Machine-learning estimates, not calculations

* cubic NbFeSb (110) with a cubic Ta (100) overlayer: estimated r²SCAN+rVV10 (remark: this method failed a lab check: work of separation) ideal work of separation 3.42 J m-2
* cubic Ni (110) with a hexagonal TaSi₂ (101̄1) overlayer: estimated r²SCAN+rVV10 ideal work of separation 4.73 J m-2
* cubic TlCl (110) with a tetragonal Sn (100) overlayer: estimated r²SCAN+rVV10 (remark: this method failed a lab check: work of separation) ideal work of separation 0.41 J m-2
* orthorhombic ZnO₂H₂ (101) with a monoclinic InTaO₄ (010) overlayer: estimated r²SCAN+rVV10 ideal work of separation 0.98 J m-2